# Predictions of a model fitted to DFT for known or invented materials

Calculations on RhTe$_2$/monolayer HfSe$_2$ with ML-r²SCAN+rVV10 yield an energy per unit area to separate the interface into unrelaxed slabs of 0.28 J m-2.
Calculations on Si$_{1-x}$Ge$_x$ (x = 0.1875)/Al$_{0.3125}$Ga$_{0.6875}$As$_{0.9375}$Sb$_{0.0625}$ on a (001) Si$_{0.25}$Ge$_{0.75}$ substrate with ML-HSE06 with spin–orbit coupling (remark: this method failed a lab check) yield a barrier height for electrons going from Si$_{0.8125}$Ge$_{0.1875}$ to Al$_{0.3125}$Ga$_{0.6875}$As$_{0.9375}$Sb$_{0.0625}$ of 0.67 eV.
With ML-r²SCAN+D3, we obtain for amorphous Si$_5$As$_{53}$Se$_{33}$S$_9$ (remark: a learned potential made the glass) a formation energy per atom of -0.04 eV/atom.
Calculations on a (010) slab of CaZnSe$_2$ (calcium zinc selenide) (Pna2$_1$) (from the bulk band edges) with ML-r²SCAN yield an ionization potential of 5.52 eV.
With ML-HSE, we obtain for Ga$_2$TeSeO$_8$ (C2/m) a predicted bandgap energy of 2.97 eV.
With ML-r²SCAN with HSE06 band edges, we obtain for Co on Sc's site in Y7Sc2GaN10 (I4/m) (remark: further charges may be stable) a (0/+) thermodynamic transition level above the valence band edge of 0.53 eV.
With ML-HSE, we obtain for ZrBr$_4$ (zirconium tetrabromide) (P$\bar{3}$1m) a predicted bandgap energy of 3.57 eV.
Calculations on the (0001) surface of Ba3(PO4)2 (R-3m) with ML-r²SCAN yield an ionization potential of 4.38 eV.
With ML-r²SCAN, we obtain for intermetallic AcOsMn$_3$ (Pm$\bar{3}$n) a predicted bandgap energy of 0.00 eV.
With ML-r²SCAN, we obtain for Cl-doped hcp-Co at 600 K a free energy of grain boundary segregation of -1.11 eV.
With ML-r²SCAN+rVV10 with HSE06 band edges, we obtain for an orthorhombic SrSn(001) contact to rhombohedral CaSnF$_6$(11$\bar{2}$0) (remark: this method failed a lab check) a barrier height Φ$_{Bn}$ of 0.44 eV.
With ML-PBEsol with spin–orbit coupling, we obtain for Zr7TiGa2N6 (Cmcm) an electron-phonon resistivity at 300 K of 49 μΩ·cm.
With ML-r²SCAN+rVV10, we obtain for amorphous As29Sb22Al49 (remark: a learned potential made the glass) a Young's modulus (Y) of 61 GPa.
With ML-r²SCAN+rVV10 with HSE06 band edges, we obtain for Ni(111)/monolayer WSe$_2$ (remark: this method failed a lab check) a barrier height Φ$_{Bn}$ of 0.83 eV.
Calculations on the InNb$_{36}$Si$_{17}$C$_{18}$(111) surface (Cm) with ML-r²SCAN yield a surface formation energy of 2.15 J m-2.
Calculations on uranium on the niobium site (UNb) in Nb$_2$UO$_8$ (niobium uranium oxide) (P1) with ML-HSE (remark: further charges may be stable) yield a (0/+) thermodynamic transition level above the valence band edge of 1.96 eV.
Calculations on AgYTeS (R$\bar{3}$m) with ML-r²SCAN+rVV10 yield an average electron effective mass of 0.75 m_e.
Calculations on intermetallic PrZn$_2$Al$_2$ (P4/nmm) with ML-r²SCAN yield a bulk modulus B of 82 GPa.
With ML-r²SCAN+rVV10 with HSE06 band edges, we obtain for Ag(111) bonded to SrMoO$_4$(112) (scheelite structure) a barrier height Φ$_{Bn}$ of 1.14 eV.
With ML-RPBE, we obtain for the intermetallic YMg$_5$Au$_2$(105) surface (Immm) an E$_{ads}$ of CO (RPBE) of -0.71 eV.
Calculations on In$_x$Al$_{1-x}$As (x = 0.5625)/In$_{0.25}$Al$_{0.4375}$Ga$_{0.3125}$Sb on a (110) CdS$_{0.125}$Se$_{0.875}$ substrate with ML-HSE06 with spin–orbit coupling (remark: this method failed a lab check) yield a barrier height for holes going from In$_{0.5625}$Al$_{0.4375}$As to In$_{0.25}$Al$_{0.4375}$Ga$_{0.3125}$Sb of -0.74 eV.
Calculations on InVO2(SeO3)2 (Pm) with ML-r²SCAN yield a formation energy from the elements of -1.50 eV/atom.
With ML-r²SCAN, we obtain for PtGe$_2$ on AlAs(001) an interface energy E$_{int}$ of 0.70 J m-2.
With ML-r²SCAN, we obtain for CrTe2MoRh3 (F-43m) a predicted bandgap energy of 0.00 eV.